Predictions of a model fitted to DFT for real and hypothetical materials (not simulated directly).

Within ML-DFT-r2SCAN, LiErSn3W2O14 [P-1] is found to have a bulk elastic modulus of 130 GPa.
The (021) surface of Sc3BiSe6 [Cmc21] (from the bulk band edges) was studied in ML-r2SCAN+rVV10, where its ionization potential (IP) equals 5.73 eV.
Within an ML model of a learned potential, amorphous Al71Si29 oxynitride with 32% N is found to have a density (d) of 2.89 g/cm³.
Within ML-r2SCAN+rVV10 with HSE06 band edges, a NiSi2(111) contact to 1L antimonene (remark: this method failed a lab check) is found to have an electron injection barrier of 0.89 eV.
Within ML-DFT-HSE06, Ba2IrO4 [P21/c] is found to have an estimated energy band gap of 2.28 eV.
Within ML-r2SCAN+rVV10, fcc Al(110) deposited on tetragonal Nb5Te4(100) (remark: this method failed a lab check) is found to have a separation work of 0.68 J/m².
Within ML-r2SCAN+rVV10, a Pt3Sn(111) contact to 1L BiOBr is found to have an unrelaxed work of adhesion of 0.35 J/m².
the fluorite-type PtIn2(111)/cubic CaO(100) contact was studied in ML-r2SCAN+rVV10 with HSE06 band edges (remark: this method failed a lab check), where its electron injection barrier equals 2.39 eV.
Within ML-r2SCAN+D4, NbWSe4 [Immm] is found to have a formation energy from the elements of -0.74 eV atom⁻¹.
Within ML-r2SCAN with HSE06 band edges, the Na_i defect in Na2CdO2 [I4/mmm] (in the growth limit that most favours this defect) (remark: further charges may be stable) is found to have a midgap formation energy of 0.55 eV.
The (010) surface of CuGe2Sb3 [Cc] was studied in ML-r2SCAN+rVV10, where its surface energy per unit area equals 0.71 J/m².
the tetragonal AlGaAs2(001) [zincblende (100)]/trigonal CaMg2N2(0001) heterojunction was studied in ML-r2SCAN+rVV10 with HSE06 band edges, where its barrier height for holes going from AlGaAs2 to CaMg2N2 equals 0.36 eV.
Within ML-DFT-r2SCAN, the V_P[0] defect in RhP2 [P21/c] (under phosphorus-rich conditions) is found to have a formation energy E_f of 3.30 eV.
Within ML-DFT-r2SCAN, the (01-18) Sr2TaRe3 surface [R-3m] is found to have a work function φ of 2.82 eV.
Within ML-DFT-r2SCAN, amorphous Sn62As32Zr6 oxide (remark: a learned potential made the glass) is found to have a low-frequency dielectric constant of 13.1.
Within ML-DFT-r2SCAN, crystalline Mo3AlN4 on amorphous ZrO2 (remark: a learned potential made the glass; this method failed a lab check) is found to have a WF_eff of 3.73 eV.